crystal & theory & remark & average bond length [angstrom] \\
\hline
amorphous GeTeS (atomic ratio Ge:Te:S = 17:22:61) & ML-r2SCAN+rVV10 & a learned potential made the glass & 2.316 \\
amorphous NiHfCa (atomic ratio Ni:Hf:Ca = 70:24:6) & ML-r2SCAN & a learned potential made the glass & 2.680 \\
amorphous Al53C25Cr22 oxide & ML-r2SCAN+rVV10 & a learned potential made the glass & 1.755 \\
amorphous ZrBP (atomic ratio Zr:B:P = 8:19:73) & ML-r2SCAN & a learned potential made the glass & 2.295 \\